Machine-learning estimates, not calculations

ML-estimated r2SCAN+rVV10 predicts that an olivine-type beryllium aluminate (100)/hexagonal SrAgP(10-12) junction has a work of separation of 2.23 J m⁻².

ML-estimated r2SCAN+rVV10 gives a monoclinic Hf2Te(001)/cubic Laves phase ZrW2(100) junction a work of separation of 2.5 J m⁻².

ML-estimated r2SCAN+rVV10 predicts that a fcc platinum(110)/cubic ZrRh3(110) junction has a work of separation of 5.96 J m⁻².

ML-estimated r2SCAN+rVV10 gives an orthorhombic nickel monosilicide (111)/hcp lutetium(10-10) junction a work of separation of 4.06 J m⁻².

ML-estimated r2SCAN+rVV10 predicts that P63mc MgTe(10-10) on Fmmm Cs2P3(001) has a work of separation of 0.22 J m⁻².

ML-estimated r2SCAN+rVV10 predicts that a bcc chromium(100)/β-W(100) junction has a work of separation of 4.22 J m⁻².

ML-estimated r2SCAN+rVV10 gives a tetragonal HfSiS(001)/cubic V3Ge(100) junction a work of separation of 1.86 J m⁻².

ML-estimated r2SCAN+rVV10 predicts that a β-W(100)/tetragonal copper cadmium tin sulfide (001) junction (remark: this method failed a lab check: work of separation) has a work of separation of 2.88 J m⁻².